Learned estimates of DFT results for materials that may not exist (not first-principles results):

We ran ML-r2SCAN on the (0001) surface plane of Au7Cd [R-3m] and found that its adsorption energy of O by r2SCAN is 2.3 eV.

We ran ML-r2SCAN on the (010) surface plane of CMg10Si3 [Cm] and found that its surface energy is 0.9 J/m2.

We ran ML-r2SCAN+rVV10 on a dilute Cr impurity in Sb [R-3m] and found that its heat of solution from its element is 1.0 eV.

When the (001) surface plane of Ge23O48Ru [C2] is calculated with ML-r2SCAN, the surface energy is 1.0 J/m2.

We ran ML-r2SCAN+rVV10 on glassy hafnium-arsenic-sulfur (7 at.% Hf, 72 at.% As and 21 at.% S) (remark: a learned potential made the glass) and found that its formation energy is -0.1 eV/atom.

We ran ML-HSE06 on BaNb2O10SrTe [P21] and found that its electronic permittivity is 3.8.

We ran ML-r2SCAN+rVV10 on Na2NpNbTeSeS2 [C2/m] and found that its mean electron mass is 0.7 m_e.

We ran ML-HSE06 with spin–orbit coupling on the junction between InAs1−xPx (x = 0.8125) and GaAs1−xSbx (x = 0.6875) on InAs(001) (remark: this method failed a lab check) and found that its electron barrier from the first layer into the second is 0.2 eV.

We ran ML-HSE06 on Ag2Pd(CO2)4 [P21/c] and found that its estimated band gap is 3.3 eV.

When Ga3PdSc3 [Cmcm] is calculated with ML-r2SCAN, the plasma frequency is 3.0 eV.

We ran ML-r2SCAN on Ag2F8PbSn [P2/m] and found that its static permittivity is 13.

We ran ML-r2SCAN+rVV10 on the (11-20) surface of NaNbOS [P63mc] and found that its ionization energy is 3.3 eV.

We ran ML-r2SCAN on Ba2Ni5P2Pd5 [P4/mmm] and found that its plasma frequency is 2.8 eV.

When Ba2MgSe5Zr [Cmc21] is calculated with ML-r2SCAN+rVV10, the mean electron mass is 0.6 m_e.

When F12MgPb2 [P-1] is calculated with ML-r2SCAN and r2SCAN+rVV10, the static permittivity is 6.0.

We ran ML-r2SCAN on glassy hafnium-tellurium-selenium (35 at.% Hf, 29 at.% Te and 36 at.% Se) (remark: a learned potential made the glass) and found that its static dielectric constant is 19.